Predictions of a model fitted to DFT for materials that may not exist (not calculations):

Calculations on indium lanthanum phosphorus oxide glass (La/(In+La+P) = 0.12, P/(In+La+P) = 0.1) with ML-r²SCAN+rVV10 (remark: a learned potential made the glass) yield a density ρ of 6.4 g/cm3.

With ML-r²SCAN+rVV10, we obtain for amorphous Pb65Nb35 oxide (remark: a learned potential made the glass) a density ρ of 7.0 g/cm3.

Calculations on Mg–As–Sb–Te glass (31 at.% Mg, 9 at.% As, 3 at.% Sb and 57 at.% Te) with ML-r²SCAN+rVV10 (remark: a learned potential made the glass) yield a density ρ of 4.8 g/cm3.

Calculations on TaWOx glass (Ta:W = 60:40) with ML-r²SCAN+rVV10 (remark: a learned potential made the glass) yield a density ρ of 6.4 g/cm3.